Surrogate-model predictions

the silver(001)/lithium metasilicate (100) interface was studied in estimated r2SCAN+rVV10 (remark: this method failed a lab check: a work of adhesion's change between two substrates), where its work of separation equals 0.43 J/m². Within estimated r2SCAN+rVV10, Cmcm Zr3AlN(010) on I41/amd Sn(101) is found to have a work of separation of 3.2 J/m². Within estimated r2SCAN+rVV10, a ditungsten carbide (111) (Pbcn)/iridium oxide (100) (P4_2/mnm) junction is found to have a work of separation of 4.38 J/m². an ErMg(100) (Pm-3m)/HZO(101) (P-1) [baddeleyite (-101)] junction was studied in estimated r2SCAN+rVV10 (remark: this method failed a lab check: work of separation), where its work of separation equals 2.33 J/m². Within estimated r2SCAN+rVV10, I41md NbP(101) on P63/mmc InGaO3(10-10) (remark: this method failed a lab check: work of separation) is found to have a work of separation of 1.76 J/m². P6/mmm HfB2(11-20) on P-6m2 WN(10-10) was studied in estimated r2SCAN+rVV10, where its work of separation equals 2.54 J/m². Within estimated r2SCAN+rVV10, a tantalum nitride (10-10) (P-62m)/barium magnesium tungstate (111) (Fm-3m) junction (remark: this method failed a lab check: work of separation) is found to have a work of separation of 3.18 J/m². a nickel germanide (011) (Pnma)/SrMg2Bi2(0001) (P-3m1) junction was studied in estimated r2SCAN+rVV10 (remark: this method failed a lab check: work of separation), where its work of separation equals 1.15 J/m². a hafnium silicate (100) (I4_1/amd)/dysprosium oxytelluride (101) (I4/mmm) junction was studied in estimated r2SCAN+rVV10, where its work of separation equals 0.99 J/m². Within estimated r2SCAN+rVV10, a tungsten(100) (Im-3m)/nickel carbide (10-14) (R-3c) junction is found to have a work of separation of 5.6 J/m². a LiPb(10-11) (R-3m)/yttrium fluoride (010) (Pnma) junction was studied in estimated r2SCAN+rVV10 (remark: this method failed a lab check: work of separation), where its work of separation equals 0.67 J/m². a Mo2GaC(0001) (P6_3/mmc)/calcium hydride (001) (Pnma) junction was studied in estimated r2SCAN+rVV10 (remark: this method failed a lab check: work of separation), where its work of separation equals 2.05 J/m². the calcium(111)/tantalum hemicarbide (01−11) interface was studied in estimated r2SCAN+rVV10 (remark: this method has passed no lab check, and failed one on pairs that react), where its work of separation equals 2.02 J/m². Within estimated r2SCAN+rVV10, a molybdenum phosphide (10-11) (P-6m2)/YPd3(100) (Pm-3m) junction is found to have a work of separation of 3.47 J/m². Within estimated r2SCAN+rVV10, a trinickel boride (001) (Pnma)/calcium hydride bromide (001) (P4/nmm) junction (remark: this method failed a lab check: work of separation) is found to have a work of separation of 0.41 J/m². a tin monosulfide (100) (Pnma)/magnesium oxide (100) (Fm-3m) junction was studied in estimated r2SCAN+rVV10, where its work of separation equals 0.38 J/m². Within estimated r2SCAN+rVV10, a platinum(111) (Fm-3m)/Zr3Al3C5(0001) (P6_3/mmc) junction is found to have a work of separation of 4.42 J/m². Within estimated r2SCAN+rVV10, an Ir3Si4(100) (Pnma)/SRO(010) (Pnma) junction is found to have a work of separation of 3.6 J/m². Pm-3m ScAl3(100) on P-62m TaN(11-20) was studied in estimated r2SCAN+rVV10, where its work of separation equals 3.33 J/m². a MnIr(112) (P4/mmm)/dimolybdenum nitride (100) (I4_1/amd) junction was studied in estimated r2SCAN+rVV10, where its work of separation equals 3.61 J/m². Within estimated r2SCAN+rVV10, a dimolybdenum nitride (001) (I4_1/amd)/barium magnesium niobate (01-11) (P-3m1) junction (remark: this method failed a lab check: work of separation) is found to have a work of separation of 3.06 J/m². Within estimated r2SCAN+rVV10, Fm-3m YB12(111) on P63/mmc Ti(0001) is found to have a work of separation of 8.67 J/m². Within estimated r2SCAN+rVV10, a PtSn(10-10) (P6_3/mmc)/tungsten disulfide (0001) (P6_3/mmc) junction (remark: this method failed a lab check: work of separation) is found to have a work of separation of 0.42 J/m². Within estimated r2SCAN+rVV10, a ThIr5(0001) (P6/mmm)/cadmium bromide (0001) (P6_3mc) junction (remark: this method failed a lab check: work of separation) is found to have a work of separation of 0.6 J/m². Pm-3m RuAl(100) on Fd-3m ZrMo2(100) was studied in estimated r2SCAN+rVV10, where its work of separation equals 5.57 J/m². Within estimated r2SCAN+rVV10, a dihafnium silicide (211) (I4/mcm)/molybdenum(110) (Im-3m) junction is found to have a work of separation of 4.9 J/m². Within estimated r2SCAN+rVV10, the vanadium(110)/Ti-terminated calcium titanate (010) interface (remark: this method failed a lab check: a work of adhesion's change between two substrates) is found to have a work of separation of 2.82 J/m². Within estimated r2SCAN+rVV10, a Nb2Se3(10-1) (P2_1/m)/calcium chloride (100) (Pnnm) junction (remark: this method failed a lab check: work of separation) is found to have a work of separation of 0.22 J/m². Within estimated r2SCAN+rVV10, a NdGa2(10-11) (P6/mmm)/titanium digermanide (111) (Fddd) junction is found to have a work of separation of 2.01 J/m². Within estimated r2SCAN+rVV10, a SrNb4O6(001) (P4/mmm)/cobalt monogermanide (110) (C2/m) junction is found to have a work of separation of 1.45 J/m². Within estimated r2SCAN+rVV10, P63/mmc Mg(0001) on Imm2 Cu2GeTe3(121) is found to have a work of separation of 1.02 J/m². Within estimated r2SCAN+rVV10, a titanium(10-11) (P6_3/mmc)/KHoS2(0001) (R-3m) junction (remark: this method failed a lab check: work of separation) is found to have a work of separation of 0.38 J/m².